| crystal | space group | method | ΔH$_f$ [eV atom⁻¹] |
|---|---|---|---|
| Cr2CuAs2 | Cmcm | ML-r2SCAN+rVV10 | -0.20 |
| LaPd$_4$Sn$_6$ | I$\bar{4}$2m | ML-r²SCAN | -0.51 |
| SbOCl | Pnma | ML-r²SCAN | -1.29 |
| LaTa$_7$O$_{19}$ | P321 | ML-r²SCAN | -3.23 |